Surrogate-model predictions

compound & functional & remark & interfacial work of separation [J/m^2] \\
\hline
cubic NiAl(110)/cubic NdB$_6$(111) & ML-predicted r2SCAN+rVV10 & - & 1.98 \\
orthorhombic CuTe(001)/trigonal Sm$_2$O$_2$Se(01$\bar{1}$1) & ML-predicted r2SCAN+rVV10 & this method failed a lab check: work of separation & 0.24 \\
tetragonal MoB(001)/cubic HoN(100) & ML-predicted r2SCAN+rVV10 & this method failed a lab check: work of separation & 2.03 \\
Ibam Ti6Ge5(010) on C2221 BaNb2O6(010) & ML-predicted r2SCAN+rVV10 & this method failed a lab check: work of separation & 1.19 \\
Pnma Cr3C(001) on Pnma NiSi(001) & ML-predicted r2SCAN+rVV10 & - & 5.25 \\
Cu(001) on top of MoSi$_2$(110) (molybdenum disilicide type) & ML-predicted r2SCAN+rVV10 & this method has passed no lab check, and failed one on pairs that react & 3.32 \\
tetragonal PtS(112)/orthorhombic Ca$_2$Ge(001) & ML-predicted r2SCAN+rVV10 & - & 2.47 \\
hexagonal V$_2$AlC(10$\bar{1}$0)/orthorhombic ScSi(010) & ML-predicted r2SCAN+rVV10 & - & 1.71 \\
Cmcm TaB(111) on P42/mnm MgTa2O6(100) & ML-predicted r2SCAN+rVV10 & this method failed a lab check: work of separation & 1.56 \\
Fd-3m C(110) on Fm-3m NaBr(110) & ML-predicted r2SCAN+rVV10 & - & 0.4 \\
cubic PbSe(111)/cubic PbS(111) & ML-predicted r2SCAN+rVV10 & - & 1.06 \\
Fd-3m ZrW2(110) on F-43m CuBr(100) & ML-predicted r2SCAN+rVV10 & this method failed a lab check: work of separation & 2.34 \\
P6/mmm TiB2(0001) on Fm-3m GdSb(100) & ML-predicted r2SCAN+rVV10 & - & 2.87 \\
hexagonal Co(0001)/rhombohedral CaPdF$_6$(10$\bar{1}$1) & ML-predicted r2SCAN+rVV10 & this method failed a lab check: work of separation & 2.47 \\
tetragonal YSi$_2$(101)/rhombohedral Bi(0001) & ML-predicted r2SCAN+rVV10 & - & 0.75 \\
Pnma ZrPtGe(001) on P-4m2 AlGaAs2(100) [zincblende (110)] & ML-predicted r2SCAN+rVV10 & this method failed a lab check: work of separation & 1.83 \\